These calculated values have been blurred a little, so none is exact.

The approximate hybrid DFT (HSE06) number for the (-/+) level relative to the valence band maximum of the (C_O + Ga_i) complex in beta-Ga2O3 (remark: at or just beyond a band edge in HSE06) is 4.2 eV.
The approximate hybrid DFT (HSE06) functional places the (2-/-) level relative to the valence band maximum for a V_B center in cubic BN at about 2.96 eV.
In this work, the (0/+) level relative to the valence band maximum for the (Sc_Hf + W_Hf) complex in monoclinic HfO2 (P2_1/c, #14) at the approximate PBE0 level is 3.91 eV.
Method: approximate PBE0; property: (4-/3-) level relative to the valence band maximum; structure: Al on Zr's site next to Ta on Hf's site in HfZrO4 (Pc, an ordered alloy) (remark: some electrons of Al_Zr–Ta_Hf(-3) may be the host's own; some electrons of Al_Zr–Ta_Hf(-4) may be the host's own); value: 5.21 eV.
Our approximate DFT (r2SCAN) estimate of the (2-/0) level relative to the valence band maximum for the (Na_Cd + Na_Cd) complex in sphalerite-type CdTe (remark: a lower state of Na_Cd–Na_Cd(0) may be missing) is about 0.41 eV.
The approximate PBE0 functional places the (0/+) level relative to the valence band maximum for the (Ti_Mg + V_Mg) complex in periclase (MgO) at 1.1 eV.
What does approximate hybrid DFT (HSE06) give for the (-/0) level relative to the valence band maximum of the (Al_La + V_O) complex in hexagonal La2O3 (P-3m1, #164)? 4.47 eV.
Approximate PBE0 | the (Hf_Al + V_N) complex in wurtzite AlN (P6_3mc, #186) (remark: Hf_Al–v_N(+4) may not be converged; at or just beyond a band edge in HSE06) | (3+/4+) level relative to the valence band maximum | -0.11 eV
In approximate hybrid DFT (HSE06), the (+/3+) level relative to the valence band maximum associated with C on Si's site next to a vacancy of N in β-Si3N4 (P63/m) (remark: C_Si–v_N can rearrange into a lower defect) is 0.4 eV.
According to approximate DFT (r2SCAN), the (2-/0) level relative to the valence band maximum for the (Al_Ge + F_i) complex in Ge-I equals about 0.5 eV.
Entry for the (Sn_Si + Cu_i) complex in low quartz (SiO2) (remark: the host may rearrange around Sn_Si–Cu_i(-1)): approximate DFT (r2SCAN) (-/+) level relative to the valence band maximum = 3.6 eV.
Q: What is the approximate DFT (r2SCAN) (-/0) level relative to the valence band maximum for the (B_Si + V_C) complex in 4H-SiC? A: about 2.87 eV.
Within the approximate PBE0 approximation, the (2-/-) level relative to the valence band maximum for the (C_N + V_N) complex in hexagonal BN (remark: C_N–v_N(-1) has rearranged away from the named sites; at or just beyond a band edge in HSE06) takes the value 5.1 eV.
System: Ca on Ga's site next to Zn on Ga's site in wurtzite GaN (P63mc); functional: approximate DFT (r2SCAN); (2-/-) level relative to the valence band maximum: about 0.19 eV.
The (-/0) level relative to the valence band maximum obtained with approximate hybrid DFT (HSE06) for Al on Si's site next to Si on Hf's site in HfSiO4 (I41/amd) (remark: Al_Si–Si_Hf can rearrange into a lower defect) is 1.35 eV.
